Learned estimates of DFT results for known or invented materials.

Within ML-DFT (r2SCAN), the bismuth chromium titanium oxide BiCr₂TiO₈ (space group Cmmm) is found to have a magnon bandwidth of 156 meV.
Within ML-r2SCAN+rVV10, a neutral sulfur vacancy in gold magnesium gallium sulfide AuMg₂GaS₄ (space group I-42m) is found to have a change of the net moment by a vacancy of -0.002 μB.
Within ML-DFT (r2SCAN), Se2RuInC (space group P4/mmm) is found to have a width of hyperbolic range of 0.007 eV.
CsNaCa11Si15As22 (space group P21/m) was studied in ML-DFT (r2SCAN), where its isochoric specific heat at 298 K equals 0.428 J/(g K).